Estimated by a model fitted to DFT

| Crystal | Case | Theory | Result |
|---|---|---|---|
| tetragonal ZrO2 | diffusing Pd interstitials in the +4 charge state | ML-r2SCAN | hopping barrier for long-range diffusion 2.68 eV |
| Cu2O | +4 state of Ge interstitial, cuprite | ML-estimated r2SCAN | diffusion barrier 0.99 eV |